Machine-learning estimates, not calculations

ML-predicted DFT-r2SCAN gives Cu_i migration in BeO (beryllium oxide) [P63mc] (wurtzite, q = +2) a migration barrier of 1.16 eV.